amorphous Ge2W2S22Te74 by ML-r²SCAN+rVV10 (remark: a learned potential made the glass) → formation energy 0.10 eV/atom
amorphous Ge87H13 at 2.199 g/cm³ by ML-r²SCAN+rVV10 (remark: a learned potential made the glass) → formation energy 0.31 eV/atom
amorphous Zr30.8Hf3.4O60.5N5.3 by ML-r²SCAN+rVV10 (remark: a learned potential made the glass) → formation energy -3.49 eV/atom
amorphous germanium-antimony-tellurium-selenium (14 at.% Ge, 9 at.% Sb, 55 at.% Te and 22 at.% Se) by ML-r²SCAN+rVV10 (remark: a learned potential made the glass) → formation energy -0.01 eV/atom
amorphous Al9.8Si9.4Sn9.1Ga8O63.7 by ML-r²SCAN+rVV10 (remark: a learned potential made the glass) → formation energy -2.45 eV/atom
amorphous Si52Ta40La8 oxide by ML-r²SCAN+rVV10 (remark: a learned potential made the glass) → formation energy -3.04 eV/atom
amorphous Hf16.3La12.8Ti6.4O64.5 by ML-r²SCAN+rVV10 (remark: a learned potential made the glass) → formation energy -3.70 eV/atom
amorphous Sn12Ge13Se59S16 by ML-r²SCAN+rVV10 (remark: a learned potential made the glass) → formation energy -0.17 eV/atom
amorphous Sn17.5La14.7Si3.6O64.2 by ML-r²SCAN+rVV10 (remark: a learned potential made the glass) → formation energy -2.68 eV/atom
amorphous iron-zirconium-aluminum-nitrogen (45 at.% Fe, 24 at.% Zr, 17 at.% Al and 14 at.% N) by ML-r²SCAN (remark: a learned potential made the glass) → formation energy -0.35 eV/atom
amorphous Si28Al7.9O56.4N7.7 by ML-r²SCAN+rVV10 (remark: a learned potential made the glass) → formation energy -2.72 eV/atom
amorphous gallium-indium-tellurium (43 at.% Ga, 5 at.% In and 52 at.% Te) by ML-r²SCAN+rVV10 (remark: a learned potential made the glass) → formation energy -0.29 eV/atom
amorphous Si21.7Al18.4O37.7N22.2 by ML-r²SCAN+rVV10 (remark: a learned potential made the glass) → formation energy -2.29 eV/atom
amorphous Co39Sr31Zr22B8 oxide by ML-r²SCAN+rVV10 (remark: a learned potential made the glass) → formation energy -2.81 eV/atom
amorphous C64Sr26Si10 at 3.052 g/cm³ by ML-r²SCAN+rVV10 (remark: a learned potential made the glass) → formation energy 0.01 eV/atom
amorphous tantalum-selenium (85 at.% Ta and 15 at.% Se) by ML-r²SCAN+rVV10 (remark: a learned potential made the glass) → formation energy -0.05 eV/atom
amorphous Nb15.7Ba15.3La3.6Si1.8O63.6 by ML-r²SCAN+rVV10 (remark: a learned potential made the glass) → formation energy -3.19 eV/atom
amorphous iron-silicon-boron (67 at.% Fe, 9 at.% Si and 24 at.% B) by ML-r²SCAN (remark: a learned potential made the glass) → formation energy -0.04 eV/atom
amorphous Hf24.3Ga10.9O64.9 by ML-r²SCAN+rVV10 (remark: a learned potential made the glass) → formation energy -3.25 eV/atom
amorphous silicon-antimony-tellurium (34 at.% Si, 12 at.% Sb and 54 at.% Te) by ML-r²SCAN+rVV10 (remark: a learned potential made the glass) → formation energy 0.04 eV/atom
amorphous Al25.2Si10.2Y7.3O33.8N23.5 by ML-r²SCAN+rVV10 (remark: a learned potential made the glass) → formation energy -2.45 eV/atom
amorphous iron-cobalt-zirconium-tantalum (35 at.% Fe, 32 at.% Co, 17 at.% Zr and 16 at.% Ta) by ML-r²SCAN (remark: a learned potential made the glass) → formation energy 0.03 eV/atom
amorphous Si20.8W9.4O69.8 by ML-r²SCAN+rVV10 (remark: a learned potential made the glass) → formation energy -2.65 eV/atom
amorphous Fe30Co63Ta7 by ML-r²SCAN (remark: a learned potential made the glass) → formation energy 0.06 eV/atom
amorphous selenium-sulfur (49 at.% Se and 51 at.% S) by ML-r²SCAN+rVV10 (remark: a learned potential made the glass) → formation energy 0.08 eV/atom
amorphous La26.7Al8.1Hf3.8Y3.8O41.4N16.1 by ML-r²SCAN+rVV10 (remark: a learned potential made the glass) → formation energy -2.99 eV/atom
amorphous Ti85Si10Ge5 oxide by ML-r²SCAN+rVV10 (remark: a learned potential made the glass) → formation energy -3.17 eV/atom
amorphous nickel-zirconium (72 at.% Ni and 28 at.% Zr) by ML-r²SCAN (remark: a learned potential made the glass) → formation energy -0.31 eV/atom
amorphous hafnium-indium-germanium-selenium (12 at.% Hf, 4 at.% In, 2 at.% Ge and 82 at.% Se) by ML-r²SCAN+rVV10 (remark: a learned potential made the glass) → formation energy -0.36 eV/atom
amorphous Zr83B12Fe5 oxynitride with 20% N by ML-r²SCAN+rVV10 (remark: a learned potential made the glass) → formation energy -3.05 eV/atom
amorphous Sn73Ga19Al8 oxide by ML-r²SCAN+rVV10 (remark: a learned potential made the glass) → formation energy -1.88 eV/atom
amorphous germanium-silicon-arsenic-selenium (10 at.% Ge, 4 at.% Si, 43 at.% As and 43 at.% Se) by ML-r²SCAN+rVV10 (remark: a learned potential made the glass) → formation energy -0.06 eV/atom